Estimated by a model fitted to DFT

| Crystal | Space group | System | Method | Result |
|---|---|---|---|---|
| Si | Fd-3m | W migration by the interstitial mechanism, diamond-cubic, charge 0 | ML-predicted r2SCAN | migration barrier 2.12 eV |
| CaF2 | - | I on F moving with a neighbouring V_F in the -1 charge state, fluorite-type | estimated r2SCAN | energy barrier for diffusion (excluding formation) 3.03 eV |
| YOF | - | diffusing Sn interstitials carrying total charge +2, rhombohedral | ML-estimated r2SCAN | migration barrier 1.77 eV |
| 3C-SiC | - | interstitial Ti atom in charge state +2 | ML-r2SCAN | energy barrier for diffusion (excluding formation) 2.47 eV |
| AlAs | - | C_As–V_As pair in charge state -2, zinc-blende | ML-r2SCAN | kinetic barrier to long-range diffusion 2.59 eV |
| rutile TiO2 | - | 0 state of the Si_O–V_O complex | ML-estimated r2SCAN | migration barrier 1.89 eV |
| ZnS | - | 0 state of interstitial Co atoms, zinc-blende | ML-r2SCAN | long-range migration barrier 0.4 eV |
| HfO2 | Pca21 | Ru migration by the interstitial mechanism, polar orthorhombic, charge +2 | surrogate r2SCAN | long-range migration barrier 3.28 eV |
| BeO | P63mc | Nb_Be–V_Be pair in the -1 charge state, wurtzite | ML-estimated HSE06 | diffusion barrier 2.62 eV |
| CdTe | F-43m | Ru on interstitial sites carrying total charge +1, zinc-blende | ML-r2SCAN | migration energy 0.62 eV |
| ZnO | P63mc | substitutional Ti on the Zn sublattice diffusing with a Zn vacancy in charge state 0, wurtzite | ML-r2SCAN | hopping barrier for long-range diffusion 1.4 eV |
| SnO2 | - | -3 state of mobile interstitial N, rutile | ML-r2SCAN | migration enthalpy 1.44 eV |
| BAs | F-43m | interstitially diffusing La in the +3 charge state, zinc-blende | surrogate r2SCAN | kinetic barrier to long-range diffusion 2.3 eV |
| ZnTe | F-43m | S hopping via vacancies, zinc-blende, on Te's site, paired with a vacancy of Te, charge 0 | surrogate HSE06 | migration enthalpy 2 eV |
| MoS2 | - | interstitial Cu atom carrying total charge 0, bulk 2H | surrogate r2SCAN | kinetic barrier to long-range diffusion 0.6 eV |
| InP | F-43m | sulfur migration by the interstitial mechanism, zinc-blende, charge -2 | estimated r2SCAN | rate-limiting migration barrier 1.1 eV |
| GaP | F-43m | Hf migration by the vacancy mechanism, zinc-blende, on Ga's site, paired with a vacancy of Ga, charge -2 | ML-estimated r2SCAN | migration barrier 2.11 eV |
| GaSb | F-43m | titanium migration by the vacancy mechanism, zinc-blende, on Ga's site, paired with a vacancy of Ga, charge -2 | ML-predicted r2SCAN | migration enthalpy 1.78 eV |
| Cu2O | Pn-3m | +3 state of the interstitial B atom, cuprite | ML-r2SCAN | kinetic barrier to long-range diffusion 0.86 eV |
| ZrO2 | P21/c | diffusing Ti interstitials [+3], monoclinic | ML-estimated r2SCAN | migration barrier 2.36 eV |
| SnO | P4/nmm | molybdenum migration by the interstitial mechanism, tetragonal, charge +2 | ML-predicted HSE06 | migration energy 0.99 eV |
| TaC | - | substitutional Si on the C sublattice diffusing with a C vacancy, rock-salt | surrogate r2SCAN | hopping barrier for long-range diffusion 4.37 eV |
| MgO | Fm-3m | Cr(i) in the 0 charge state, rock-salt | estimated r2SCAN | migration enthalpy 0.42 eV |
| CoSi2 | Fm-3m | Sb migration by the vacancy mechanism, fluorite-type, on Si's site, paired with a vacancy of Si | ML-r2SCAN | migration barrier 2.07 eV |